Surrogate-model predictions

compound; functional; remark; result
CdTe(110) covered by ScAs(100); ML-estimated r²SCAN+rVV10; this method failed a lab check: work of separation; interface separation energy 0.39 J/m2
Cr(110)–spinel-type ZnGa2O4(001) interface; ML-estimated r²SCAN+rVV10; this method failed a lab check: a work of adhesion's change between two substrates; work of interfacial separation per unit area 1.9 J/m2
TiTc(100) covered by Ta(110); ML-estimated r²SCAN+rVV10; -; interface separation energy 5.39 J/m2
Pnnm Zr2Se(010) on I-42d ZnGeAs2(101); ML-estimated r²SCAN+rVV10; this method failed a lab check: work of separation; interface separation energy 1.88 J/m2
B13C2(01-12) covered by NdGa2(10-11); ML-estimated r²SCAN+rVV10; -; interface separation energy 3.08 J/m2
P6/mmm SrPd5(10-10) on Fm-3m TaC(100); ML-estimated r²SCAN+rVV10; -; interface separation energy 2.6 J/m2
Ag2ZnSnS4(001) covered by SrNbO3(010); ML-estimated r²SCAN+rVV10; this method failed a lab check: work of separation; interface separation energy 1.82 J/m2
Rh(001)–K-terminated cubic perovskite-type KMgF3(001) interface; ML-estimated r²SCAN+rVV10; this method failed a lab check: a work of adhesion's change between two substrates; work of interfacial separation per unit area 0.41 J/m2
Zr(0001) covered by Zr5Al3C(10-10); ML-estimated r²SCAN+rVV10; -; interface separation energy 3.34 J/m2
NaCl(110) covered by Ti(10-10); ML-estimated r²SCAN+rVV10; this method failed a lab check: work of separation; interface separation energy 0.74 J/m2
NbB2(10-11) covered by CoGa3(111); ML-estimated r²SCAN+rVV10; -; interface separation energy 2.16 J/m2
Pa-3 RuTe2(110) on F-43m HfPdSn(110); ML-estimated r²SCAN+rVV10; -; interface separation energy 2.59 J/m2
tetragonal HfO2(100) covered by Rb2PtC2(10-10); ML-estimated r²SCAN+rVV10; -; interface separation energy 0.54 J/m2
ZrSi2(001) covered by Pm(0001); ML-estimated r²SCAN+rVV10; -; interface separation energy 2.74 J/m2
BiCuS2(001) covered by Ta2Si(101); ML-estimated r²SCAN+rVV10; this method failed a lab check: work of separation; interface separation energy 2.59 J/m2
Pnma SrRuO3(100) on P213 CoSi(110); ML-estimated r²SCAN+rVV10; -; interface separation energy 2.24 J/m2
InP(110) covered by PaAs2(001); ML-estimated r²SCAN+rVV10; this method failed a lab check: work of separation; interface separation energy 1.1 J/m2
P63/mmc Ru(10-10) on P-6m2 ZrTe(10-10); ML-estimated r²SCAN+rVV10; -; interface separation energy 2.28 J/m2
TaO2(100) covered by Fe(100); ML-estimated r²SCAN+rVV10; -; interface separation energy 2.37 J/m2
In4Te3(010) covered by SrCl2(111); ML-estimated r²SCAN+rVV10; -; interface separation energy 0.18 J/m2
BaNb4O6(100) covered by Co2FeAl(100); ML-estimated r²SCAN+rVV10; -; interface separation energy 4.69 J/m2
Zr3AlN(021) covered by TaTe4(100); ML-estimated r²SCAN+rVV10; -; interface separation energy 1.85 J/m2
P4/mmm NbRu(101) on Fd-3m La2Zr2O7(110); ML-estimated r²SCAN+rVV10; this method failed a lab check: work of separation; interface separation energy 1.35 J/m2
Pnma SrNbO3(010) on Fm-3m HfN(100); ML-estimated r²SCAN+rVV10; -; interface separation energy 1.88 J/m2